{"formula": "ZrGa", "sg": "I4_1/amd", "case": "V_{Ga} migration, path: the easiest", "xc": "ML-r2SCAN on a learned potential's paths", "migration barrier [eV]": 0.9}
{"formula": "1L SnO contacted by Nb(110)", "xc": "ML-r2SCAN+rVV10 with HSE06 band edges", "remark": "this method failed a lab check", "n-type barrier height [eV]": 1.6}
{"formula": "melt-quenched amorphous LaSiTiOxNy (La:Si:Ti = 59:36:5, O:N = 90:10)", "xc": "ML-r2SCAN", "remark": "a learned potential made the glass", "E_form [eV atom⁻¹]": -3.2}
{"formula": "HgMn5(VO4)6", "sg": "P1", "xc": "ML-r2SCAN+U", "rigidity modulus [GPa]": 37}
{"formula": "CoF2", "sg": "C2/c", "xc": "ML-r2SCAN", "formation enthalpy [eV atom⁻¹]": -2.2}
{"formula": "EuY2O4Br", "sg": "P4/mmm", "case": "(001) surface, from the bulk band edges", "xc": "ML-HSE06", "valence band maximum below the vacuum level [eV]": 7.9}
{"formula": "TlInBi4O9", "sg": "C2/c", "xc": "ML-r2SCANh", "high-frequency dielectric constant": 5.5}
{"formula": "RbPbP3O9", "sg": "P-6c2", "xc": "ML-r2SCAN", "average electron effective mass [m₀]": 1.1}